Surrogate-model predictions

With ML-hybrid DFT (HSE06), we obtain for the complex formed by F on the Si site and the F interstitial in β-silicon carbide an association energy (energy released on pairing) for F_Si[2+] + F_i[-] ⇌ (F_Si-F_i)[+] of 3.81 eV.